{"compound": "rhodium(001)/vanadium monoboride (101) stack", "method": "ML-r²SCAN+rVV10", "remark": "this method failed a lab check", "work of separation [J/m²]": 5.23}
{"compound": "chromium(110)/zinc oxide (10−10) stack", "method": "ML-r²SCAN+rVV10", "remark": "this method failed a lab check", "work of separation [J/m²]": 2.34}
{"compound": "lead(111)/titanium monosilicide (001) stack", "method": "ML-r²SCAN+rVV10", "remark": "this method failed a lab check", "work of separation [J/m²]": 1.33}
{"compound": "calcium(111)/corundum-type gallium oxide (0001) stack", "method": "ML-r²SCAN+rVV10", "remark": "this method failed a lab check", "work of separation [J/m²]": 2.51}
{"compound": "palladium(001)/dimolybdenum carbide (101) stack", "method": "ML-r²SCAN+rVV10", "remark": "this method failed a lab check", "work of separation [J/m²]": 4.10}
{"compound": "niobium(110)/tungsten trioxide (−101) stack", "method": "ML-r²SCAN+rVV10", "remark": "this method failed a lab check", "work of separation [J/m²]": 2.41}
{"compound": "silver(001)/Ti-terminated titanium diboride (0001) stack", "method": "ML-r²SCAN+rVV10", "remark": "this method failed a lab check", "work of separation [J/m²]": 3.33}
{"compound": "nickel(001)/C-terminated ditungsten carbide (110) stack", "method": "ML-r²SCAN+rVV10", "remark": "this method failed a lab check", "work of separation [J/m²]": 3.90}
{"compound": "Ru(0001) on Nb-ended Nb2AlC(0001) (211 MAX structure)", "method": "ML-r²SCAN+rVV10", "remark": "this method failed a lab check", "work of separation [J/m²]": 5.89}
{"compound": "lead(001)/disilicon dinitride oxide (010) stack", "method": "ML-r²SCAN+rVV10", "remark": "this method failed a lab check", "work of separation [J/m²]": 0.84}
{"compound": "cobalt aluminide (110)/vanadium nitride (001) stack", "method": "ML-r²SCAN+rVV10", "remark": "this method failed a lab check", "work of separation [J/m²]": 2.10}
{"compound": "titanium aluminide (101)/palladium silicide (0001) stack", "method": "ML-r²SCAN+rVV10", "remark": "this method failed a lab check", "work of separation [J/m²]": 3.26}